Surrogate-model predictions

formula; method; remark; W_sep [J/m2]
NbGa3(101)/CoSi2(111); ML-predicted r2SCAN+rVV10; -; 2.82
V(110)/MoB2(10-11); ML-predicted r2SCAN+rVV10; -; 5.72
NbC(100)/Hf2Si(101); ML-predicted r2SCAN+rVV10; -; 3.17
PrN(100)/cubic HfO2(110); ML-predicted r2SCAN+rVV10; -; 1.34
hexagonal Co(10-11)/KCl(110); ML-predicted r2SCAN+rVV10; this method failed a lab check: work of separation; 0.58
YB2(10-11)/Ta3Al2C(100); ML-predicted r2SCAN+rVV10; -; 3.94
HfW2(110)/ErAuSn(110); ML-predicted r2SCAN+rVV10; this method failed a lab check: work of separation; 3.37
Ta2N(11-2-1)/Ti3Al(10-10); ML-predicted r2SCAN+rVV10; -; 4.49
Fd-3m PrPt2(100) on P-43m Cu3NbSe4(100); ML-predicted r2SCAN+rVV10; this method failed a lab check: work of separation; 1.79
Rh(100)/TaIrTe4(001); ML-predicted r2SCAN+rVV10; -; 1.85
YAg(100)/ScTe(10-11); ML-predicted r2SCAN+rVV10; -; 1.73
TiSb2(101)/GdSb(100); ML-predicted r2SCAN+rVV10; -; 1.43